Surrogate-model predictions

Calculations on Cd(10-11) (P63/mmc)/TiN(100) (Fm-3m) with ML-r2SCAN+rVV10 yield a work of separation of 0.99 J m⁻².

With ML-r2SCAN+rVV10, we obtain for Nb3Pt(100) (Pm-3n)/Ag2BaSnSe4(001) (I222) (remark: this method failed a lab check: work of separation) a work of separation of 2.58 J m⁻².

With ML-r2SCAN+rVV10, we obtain for Pmmn Cu3Al(001) on P3221 SiO2(10-10) (remark: this method failed a lab check: work of separation) a work of separation of 2.41 J m⁻².

With ML-r2SCAN+rVV10, we obtain for P63/mmc Zn(0001) on Cmc21 HfGeTe4(010) (remark: this method failed a lab check: work of separation) a work of separation of 0.28 J m⁻².